{"formula": "Y2MoN3", "sg": "C2/m", "case": "neutral N vacancy, N-rich", "xc": "ML-r²SCAN", "ΔE_f [eV]": 2.75}
{"formula": "BeRb3F5", "sg": "I4/mcm", "case": "neutral vacancy on the Be sublattice (VBe), Be-rich", "xc": "ML-r²SCAN+rVV10", "ΔE_f [eV]": 11.04}
{"formula": "Ba5P2OS", "sg": "Cmc2_1", "case": "neutral vacancy on the P sublattice (VP), P-rich", "xc": "ML-r²SCAN+rVV10", "ΔE_f [eV]": 3.25}
{"formula": "BaSbAuSe3", "sg": "Cmcm", "case": "neutral vacancy on the Se sublattice (VSe), Se-rich", "xc": "ML-HSE", "ΔE_f [eV]": 1.31}
{"formula": "SnLi2Te2Se", "sg": "Cmc2_1", "case": "neutral vacancy on the Li sublattice (VLi), Li-rich", "xc": "ML-r²SCAN+rVV10", "ΔE_f [eV]": 2.75}
{"formula": "ZnCdSr3As2Se2", "sg": "R3m", "case": "neutral vacancy on the Se sublattice (VSe), Se-rich", "xc": "ML-r²SCAN", "ΔE_f [eV]": 5.03}
{"formula": "TiHoSi2Ge2", "sg": "I4/mmm", "case": "neutral vacancy on the Si sublattice (VSi), Si-rich", "xc": "ML-r²SCAN", "ΔE_f [eV]": 1.33}
{"formula": "Sm3Zn2Cr3CuO12", "sg": "P3m1", "case": "neutral O vacancy, O-rich", "xc": "ML-r²SCAN+U", "ΔE_f [eV]": 3.75}
{"formula": "Ni3CuO4", "sg": "I4/mmm", "case": "neutral vacancy on the O sublattice (VO), O-rich", "xc": "ML-r²SCAN+U", "ΔE_f [eV]": 2.95}
{"formula": "MnGe2Se4", "sg": "R-3m", "case": "neutral Ge vacancy, Ge-rich", "xc": "ML-r²SCAN", "ΔE_f [eV]": 0.85}
{"formula": "CuBaF6", "sg": "P-1", "case": "neutral vacancy on the Ba sublattice (VBa), Ba-rich", "xc": "ML-r²SCAN", "ΔE_f [eV]": 13.79}
{"formula": "SnNiY2Se6", "sg": "P2_1/c", "case": "neutral vacancy on the Y sublattice (VY), Y-rich", "xc": "ML-r²SCAN", "ΔE_f [eV]": 6.97}
{"formula": "Fe4OPa3", "sg": "Pm-3m", "case": "neutral Pa vacancy, Pa-rich", "xc": "ML-r²SCAN", "ΔE_f [eV]": 2.30}
{"formula": "SrSb2Te4", "sg": "C2/m", "case": "neutral vacancy on the Sb sublattice (VSb), Sb-rich", "xc": "ML-r²SCAN+rVV10", "ΔE_f [eV]": 1.76}
{"formula": "Y2MoO6", "sg": "P2/c", "case": "neutral O vacancy, O-rich", "xc": "ML-r²SCAN", "ΔE_f [eV]": 4.32}
{"formula": "CoGeO3", "sg": "Pbca", "case": "neutral vacancy on the O sublattice (VO), O-rich", "xc": "ML-r²SCAN", "ΔE_f [eV]": 3.51}
{"formula": "AlBiSr2O6", "sg": "P6_3mc", "case": "neutral vacancy on the Al sublattice (VAl), Al-rich", "xc": "ML-r²SCAN", "ΔE_f [eV]": 11.78}
{"formula": "PtS2", "sg": "P-3m1", "case": "neutral vacancy on the Pt sublattice (VPt), Pt-rich", "xc": "ML-r²SCAN+rVV10", "ΔE_f [eV]": 4.14}
{"formula": "TeO3", "sg": "Pnma", "case": "neutral vacancy on the O sublattice (VO), O-rich", "xc": "ML-r²SCAN+rVV10", "ΔE_f [eV]": 2.04}
{"formula": "La9Zn2Ni4Sb12Pt4Rh2", "sg": "Pmn2_1", "case": "neutral vacancy on the Ni sublattice (VNi), Ni-rich", "xc": "ML-r²SCAN", "ΔE_f [eV]": 0.35}
{"formula": "In5Rh3La2", "sg": "Cmc2_1", "case": "neutral vacancy on the In sublattice (VIn), In-rich", "xc": "ML-r²SCAN", "ΔE_f [eV]": 1.68}
{"formula": "Cu2Y6N", "sg": "P2_1/c", "case": "neutral vacancy on the Cu sublattice (VCu), Cu-rich", "xc": "ML-r²SCAN", "ΔE_f [eV]": 1.19}
{"formula": "Nb7SmO19", "sg": "P-6c2", "case": "neutral vacancy on the Sm sublattice (VSm), Sm-rich", "xc": "ML-r²SCAN", "ΔE_f [eV]": 13.87}
{"formula": "Y2MnAgBi2O2", "sg": "P-4m2", "case": "neutral O vacancy, O-rich", "xc": "ML-r²SCAN", "ΔE_f [eV]": 5.96}